| Formula | Method | Remark | Result |
|---|---|---|---|
| ZnSe(110)/La4Ti3O12(0001) junction | ML-r2SCAN+rVV10 with HSE06 band edges | - | conduction band offset ΔEc (positive if lower in La4Ti3O12) -0.2 eV |
| hexagonal GaN(0001)A/InSiTe3(0001) junction | ML-r2SCAN+rVV10 with HSE06 band edges | - | conduction band offset ΔEc (positive if lower in InSiTe3) 0.3 eV |
| P-3m1 MgBr2(0001) on P2/c MgWO4(010) | ML-r2SCAN+rVV10 with HSE06 band edges | - | conduction band offset ΔEc (positive if lower in MgWO4) 0.6 eV |
| Sb2Te2Se(0001)/NaNO3(0001) junction | ML-r2SCAN+rVV10 with HSE06 band edges | - | conduction band offset ΔEc (positive if lower in NaNO3) -1.6 eV |
| R-3m RbLaO2(10-14) on I41/a BaMoO4(001) | ML-r2SCAN+rVV10 with HSE06 band edges | - | conduction band offset ΔEc (positive if lower in BaMoO4) 1.3 eV |
| Ca2Sn(100)/Cu3TaS4(110) junction, fit 2 | ML-r2SCAN+rVV10 with HSE06 band edges | - | conduction band offset ΔEc (positive if lower in Cu3TaS4) -0.2 eV |
| PtGeSe(010)/Si(100) junction, fit 3 | ML-r2SCAN+rVV10 with HSE06 band edges | - | conduction band offset ΔEc (positive if lower in Si) -0.4 eV |
| LiB3O5(100)/Sr3SiO(100) junction | ML-r2SCAN+rVV10 with HSE06 band edges | - | conduction band offset ΔEc (positive if lower in Sr3SiO) 1.4 eV |
| Bi2Te3(0001)/CsO(011) junction | ML-r2SCAN+rVV10 with HSE06 band edges | - | conduction band offset ΔEc (positive if lower in CsO) -3.2 eV |
| SrTiO3(110)/RuP2(010) junction, fit 2 | ML-r2SCAN+rVV10 with HSE06 band edges | - | conduction band offset ΔEc (positive if lower in RuP2) 0.2 eV |
| P63/mmc MoSe2(0001) on C2/c LuNbO4(010) | ML-r2SCAN+rVV10 with HSE06 band edges | - | conduction band offset ΔEc (positive if lower in LuNbO4) -0.6 eV |
| In2Si2O7(010)/Bi4Si3O12(110) junction | ML-r2SCAN+rVV10 with HSE06 band edges | - | conduction band offset ΔEc (positive if lower in Bi4Si3O12) -0.9 eV |
| rhombohedral MoS2(0001)/AgI(111)A junction, fit 2 | ML-r2SCAN+rVV10 with HSE06 band edges | - | conduction band offset ΔEc (positive if lower in AgI) -1.0 eV |
| InAs(100)/GaS(0001) junction | ML-r2SCAN+rVV10 with HSE06 band edges | - | conduction band offset ΔEc (positive if lower in GaS) -0.3 eV |
| CsAuCl3(112)/RbHoSe2(10-14) junction | ML-r2SCAN+rVV10 with HSE06 band edges | 4f levels left out | conduction band offset ΔEc (positive if lower in RbHoSe2) -2.7 eV |
| BaGeO3(001)/OsAs2(010) junction | ML-r2SCAN+rVV10 with HSE06 band edges | - | conduction band offset ΔEc (positive if lower in OsAs2) 1.6 eV |
| cubic ZnS(110)/Ga2AsP(100) [zincblende (110)] junction, fit 2 | ML-r2SCAN+rVV10 with HSE06 band edges | - | conduction band offset ΔEc (positive if lower in Ga2AsP) 0.3 eV |
| ZnCr2O4(110)/GaAs(110) junction | ML-r2SCAN+rVV10 with HSE06 band edges | - | conduction band offset ΔEc (positive if lower in GaAs) 1.0 eV |
| HfSiO4(101)/As2Te3(001) junction | ML-r2SCAN+rVV10 with HSE06 band edges | - | conduction band offset ΔEc (positive if lower in As2Te3) 4.1 eV |
| SrO(100)/SrMnO3(110) junction | ML-r2SCAN+rVV10 with HSE06 band edges | - | conduction band offset ΔEc (positive if lower in SrMnO3) 3.9 eV |
| Si3Ge(112) [diamond structure (110)]/BaBiO3(20-1) junction | ML-r2SCAN+rVV10 with HSE06 band edges | - | conduction band offset ΔEc (positive if lower in BaBiO3) 0.6 eV |
| P-3m1 MgBe2N2(0001) on P21/c TaON(11-1) | ML-r2SCAN+rVV10 with HSE06 band edges | - | conduction band offset ΔEc (positive if lower in TaON) 3.4 eV |
| CaWO4(001)/SrCaSn(100) junction | ML-r2SCAN+rVV10 with HSE06 band edges | - | conduction band offset ΔEc (positive if lower in SrCaSn) -0.3 eV |
| I-42d ZnSiAs2(110) on R3m MoS2(0001) | ML-r2SCAN+rVV10 with HSE06 band edges | - | conduction band offset ΔEc (positive if lower in MoS2) 0.6 eV |
| Sr2TiO4(001)/PbS(100) junction, fit 2 | ML-r2SCAN+rVV10 with HSE06 band edges | - | conduction band offset ΔEc (positive if lower in PbS) 1.1 eV |
| InSe(0001) [P6_3/mmc]/NdBr3(10-10) [P6_3/m] junction | ML-r2SCAN+rVV10 with HSE06 band edges | 4f levels left out | conduction band offset ΔEc (positive if lower in NdBr3) -1.2 eV |
| cubic CdS(110)/ScAlN2(110) [wurtzite (10-10)] junction | ML-r2SCAN+rVV10 with HSE06 band edges | - | conduction band offset ΔEc (positive if lower in ScAlN2) -2.1 eV |
| SrS(100)/As2Te3(100) junction | ML-r2SCAN+rVV10 with HSE06 band edges | - | conduction band offset ΔEc (positive if lower in As2Te3) 2.2 eV |
| HfS2(0001)/Nb2O5(100) junction | ML-r2SCAN+rVV10 with HSE06 band edges | - | conduction band offset ΔEc (positive if lower in Nb2O5) -0.4 eV |
| NaCl(110)/LaFeO3(100) junction | ML-r2SCAN+rVV10 with HSE06 band edges | - | conduction band offset ΔEc (positive if lower in LaFeO3) 1.6 eV |
| cubic SrZrO3(100)/BiNbO4(010) junction | ML-r2SCAN+rVV10 with HSE06 band edges | - | conduction band offset ΔEc (positive if lower in BiNbO4) 1.1 eV |
| NaF(100)/InAs(110) junction | ML-r2SCAN+rVV10 with HSE06 band edges | - | conduction band offset ΔEc (positive if lower in InAs) 3.8 eV |